Estimates, from a fitted model

ML-estimated band gap [electronvolts]
BO8P2Sm: 7.81
H5I2InO4Sr: 3.66
Ir2Se3Si3: 1.10
NdRbCdTe3: 1.78
Rb2CuI2Br2: 1.53
Zn2B2PdO6: 2.47
Al2Cl4Se: 4.88
Sb0.1Bi0.9SeI: 1.33
Ba2CaMo0.94Cr0.06O6: 2.56
lithium copper titanium oxide LiCu3TiO4: 2.20
Zn0.01Cd0.99HI: 3.26
Sr0.7La1.3NbFeO6: 1.43
Te2.75S0.25Cl2: 1.51
Cu1.97Zn0.98Ge0.09Si0.8835Sn0.0465Se4: 1.91
Ba3In2P3.95V0.05O16: 3.79
Rb2SnI0.51Cl5.49: 3.19
potassium silver tungsten oxide K1.88Ag0.12WO4: 4.17
K4O11Sn2Sr2W: 3.82
CoV0.2P0.8Se2O8: 2.80
cesium erbium magnesium telluride CsErMgTe3: 2.12
H4Nd3O26V6Y3: 3.29
BeSb2Sn: 0.52
CeInOSe2: 1.16
cesium indium nickel sulfide Cs12In6NiS16: 2.42
O15P4Pb9: 3.32
P2PdRb2Se6: 1.68
Te0.04S1.96Ge: 3.19
RbY0.3Ho0.7HgSe3 (Cmcm): 2.30
K4HfS4: 3.32
YPSe3O (P-1): 2.35
Rb2Hg2PtBr8: 2.42
beryllium manganese oxide Be0.2Mn0.8O: 3.55